ML estimates for real and hypothetical materials (not simulated directly).

RbK2TlBr4 [P2/m] | ML-r2SCAN+rVV10 | effective hole mass: 3.06 mₑ
tilasite (CaMgAsO<sub>4</sub>F) | ML-DFT-r2SCAN | effective hole mass: 6.5 mₑ
orthorhombic PdSiS [Pca2<sub>1</sub>] | ML-DFT-r2SCAN | effective hole mass: 0.44 mₑ
monoclinic K<sub>3</sub>Y<sub>2</sub>PuO<sub>6</sub> [C2/m] | ML-DFT-r2SCAN | effective hole mass: 42 mₑ
Y24Al7MoO48 [P1] | ML-DFT-r2SCAN | effective hole mass: 30.8 mₑ
monoclinic NaCd<sub>3</sub>Fe<sub>6</sub>BiS<sub>14</sub> [P2<sub>1</sub>] | ML-DFT-r2SCAN | effective hole mass: 3.9 mₑ
monoclinic SnSi<sub>2</sub>O<sub>6</sub> [C2/c] | ML-r2SCAN+rVV10, averaged at 300 K | avg. m<sub>h</sub>*: 3.8 mₑ
tetragonal HLi<sub>2</sub>AcF<sub>8</sub> [I422] | ML-DFT-r2SCAN | effective hole mass: 9.6 mₑ
orthorhombic MgYVO<sub>4</sub> [Imma] | ML-r2SCAN+U | effective hole mass: 7.7 mₑ
tetragonal NiRhTaO<sub>6</sub> [P4<sub>2</sub>nm] | ML-r2SCAN+U | effective hole mass: 4.0 mₑ
rhombohedral K<sub>3</sub>DyAs<sub>2</sub>O<sub>8</sub> [R-3m] | ML-r2SCAN+rVV10 | effective hole mass: 4.9 mₑ
orthorhombic PbTiO<sub>3</sub> [Pbam] | ML-DFT-r2SCAN | effective hole mass: 0.74 mₑ